orthorhombic Y7ZnRu9Rh (No. 63) by ML-r²SCAN → phonon-limited resistivity at 300 K 54 μΩ cm
tetragonal Fe5Ni5Ge2B4 (No. 140) by ML-PBEsol → phonon-limited resistivity at 300 K 55 μΩ cm
monoclinic Nd12ScCu3Bi12 (No. 12) by ML-r²SCAN → phonon-limited resistivity at 300 K 80 μΩ cm
hexagonal Ti2FeC (No. 194) by ML-PBEsol → phonon-limited resistivity at 300 K 42 μΩ cm
tetragonal Ba2CoN (No. 140) by ML-r²SCAN → phonon-limited resistivity at 300 K 44 μΩ cm
rhombohedral Li6Y3Ta2CuSi8Pd (No. 160) by ML-PBEsol → phonon-limited resistivity at 300 K 48 μΩ cm
hexagonal Ti4GaC2Bi (No. 187) by ML-r²SCAN → phonon-limited resistivity at 300 K 18 μΩ cm
SrCu (P63/mmc) by ML-PBEsol → phonon-limited resistivity at 300 K 13 μΩ cm
monoclinic La2Ni4PdB4 (No. 12) by ML-r²SCAN → phonon-limited resistivity at 300 K 68 μΩ cm
orthorhombic LaPtSb3 (No. 57) by ML-PBEsol → phonon-limited resistivity at 300 K 48 μΩ cm
tetragonal Ba2RuO4 (No. 139) by ML-r²SCAN → phonon-limited resistivity at 300 K 49 μΩ cm
orthorhombic Cu6NbWTe8 (No. 51) by ML-r²SCAN → phonon-limited resistivity at 300 K 108 μΩ cm